Surrogate-model predictions

ScSb (100)/LiRhO2 (10-14) stack by ML-estimated r2SCAN+rVV10 (remark: this method failed a lab check: work of separation) → work of separation 1.7 J/m²
AcH2 (110)/Co2B (101) stack by ML-estimated r2SCAN+rVV10 → work of separation 2 J/m²
β-W (100)/Ni2B (110) stack by ML-estimated r2SCAN+rVV10 → work of separation 5.5 J/m²
P63/mmc PdTe(10-10) on Pm-3m BaSnO3(100) by ML-estimated r2SCAN+rVV10 (remark: this method failed a lab check: work of separation) → work of separation 0.5 J/m²
Ti (10-10)/Ba2ZrO4 (110) stack by ML-estimated r2SCAN+rVV10 (remark: this method failed a lab check: work of separation) → work of separation 2.1 J/m²
In (110)/Co2FeAl (100) stack by ML-estimated r2SCAN+rVV10 → work of separation 2.8 J/m²
Nb2B3 (010)/Bi2Al4O9 (100) stack by ML-estimated r2SCAN+rVV10 (remark: this method failed a lab check: work of separation) → work of separation 0.6 J/m²
RuAl (110) in contact with WSi2 (001) (molybdenum disilicide type) by ML-estimated r2SCAN+rVV10 (remark: this method has passed no lab check, and failed one on pairs that react) → work of separation 4.2 J/m²
MoP (10-11)/IrSi (010) stack by ML-estimated r2SCAN+rVV10 → work of separation 3.6 J/m²
Au (100)/Pt3Si (110) stack by ML-estimated r2SCAN+rVV10 → work of separation 2.7 J/m²
Fm-3m LiBr(100) on P63/m Si3N4(10-10) by ML-estimated r2SCAN+rVV10 → work of separation 1.2 J/m²
NiSb (10-11)/SiS2 (010) stack by ML-estimated r2SCAN+rVV10 (remark: this method failed a lab check: work of separation) → work of separation 0.7 J/m²
Cu (110)/BaCeO3 (001) stack by ML-estimated r2SCAN+rVV10 (remark: this method failed a lab check: work of separation) → work of separation 1.6 J/m²
SrGa4 (112)/TiGa3 (001) stack by ML-estimated r2SCAN+rVV10 → work of separation 2.1 J/m²
Pm-3m TmMg(100) on Pca21 CoAsS(100) by ML-estimated r2SCAN+rVV10 (remark: this method failed a lab check: work of separation) → work of separation 3 J/m²
Ga2Se3 (010)/RbNdO2 (10-14) stack by ML-estimated r2SCAN+rVV10 → work of separation 0.8 J/m²
P4/mmm TaRu(110) on Pm-3m TbMg(100) by ML-estimated r2SCAN+rVV10 → work of separation 3.3 J/m²
MgAg (110)/HfSi (001) stack by ML-estimated r2SCAN+rVV10 → work of separation 2.2 J/m²
P3121 GeO2(10-10) on F-43m BeSe(110) by ML-estimated r2SCAN+rVV10 → work of separation 1.8 J/m²
R-3m CaCN2(01-12) on Fm-3m KBr(110) by ML-estimated r2SCAN+rVV10 → work of separation 0.4 J/m²
Pm-3m FeNi3(111) on Pm-3m SrHg(111) by ML-estimated r2SCAN+rVV10 → work of separation 2.2 J/m²
Au (111)/CsCl (110) stack by ML-estimated r2SCAN+rVV10 (remark: this method failed a lab check: work of separation) → work of separation 0.4 J/m²
P6422 TaSi2(10-10) on P-43m Cu3NbS4(110) by ML-estimated r2SCAN+rVV10 (remark: this method failed a lab check: work of separation) → work of separation 1.8 J/m²
Pr2O2S (01-11)/AlN (10-10) stack by ML-estimated r2SCAN+rVV10 → work of separation 1.4 J/m²
TaAs2 (20-1)/TbHg (100) stack by ML-estimated r2SCAN+rVV10 → work of separation 2.9 J/m²
Mo3Ga (110)/TbZn (110) stack by ML-estimated r2SCAN+rVV10 → work of separation 3.8 J/m²
NdPt2 (100)/LiOH (001) stack by ML-estimated r2SCAN+rVV10 (remark: this method failed a lab check: work of separation) → work of separation 0.9 J/m²
Cu2WS4 (001)/TmOI (001) stack by ML-estimated r2SCAN+rVV10 → work of separation 0.2 J/m²
Fm-3m Cs2ZrCl6(111) on R-3m Ge4As2Te7(0001) by ML-estimated r2SCAN+rVV10 → work of separation 0.2 J/m²
Yb (111)/Nb5Si3 (110) stack by ML-estimated r2SCAN+rVV10 → work of separation 2.4 J/m²
NbSi2 (0001)/MgB2 (10-10) stack by ML-estimated r2SCAN+rVV10 → work of separation 3.7 J/m²
MoGe2 (101)/ZrTe (10-11) stack by ML-estimated r2SCAN+rVV10 → work of separation 2.6 J/m²